Surrogate-model predictions for possibly hypothetical materials (not simulated directly)

crystal; space group; theory; result
Sc3CoZn2 intermetallic; Cmmm, No. 65; ML-r2SCAN meta-GGA; imaginary part of the dielectric constant due to interband transitions at 5 eV 7.54
YbNaB4; Pbam; ML-r2SCAN meta-GGA; cohesive energy 4.96 eV/atom